Calculated results with some random noise added

Ge at a site normally held by Si directly beside F on the C sublattice in 4H-SiC was studied in approximate HSE06, where its binding energy (positive if they attract) (between neutral defects) equals 0.72 eV.